Surrogate-model predictions

theta-alumina, pair made of the Li interstitial and Li substituting for Al by estimated HSE06 (remark: shallow levels aren't counted) => donor ionization energy (+/0) 5.98 eV
monoclinic ZrO2 (P21/c), As on Zr's site next to In on Zr's site by estimated HSE06 (remark: shallow levels aren't counted) => (2+/+) charge transition level below the CBM 4.86 eV
wurtzite gallium nitride, pair made of Ca substituting for Ga and C substituting for N by ML-HSE06 (remark: shallow levels aren't counted) => (4+/2+) charge transition level below the CBM 2.58 eV
rutile tin dioxide, pair made of N substituting for O and As substituting for O by estimated HSE06 (remark: shallow levels aren't counted) => (4+/2+) charge transition level below the CBM 1.42 eV
α-quartz silica, pair made of the vanadium interstitial and C substituting for O by surrogate HSE06 (remark: shallow levels aren't counted) => (0/-) charge transition level below the CBM 2.01 eV
4H-SiC (P63mc), B on C's site next to Mg on C's site by ML-predicted HSE06 (remark: shallow levels aren't counted) => (-/2-) charge transition level below the CBM 1.01 eV
CuAu-I ordered InGaAs2 (P-4m2), Te on As's site next to W on Ga's site, an ordered alloy by ML-estimated HSE06 (remark: shallow levels aren't counted) => (2+/0) charge transition level below the CBM 0.05 eV
HfO2 (Pca21), Re on Hf's site next to Si on Hf's site by ML-estimated HSE06 (remark: shallow levels aren't counted) => (0/-) charge transition level below the CBM 1.48 eV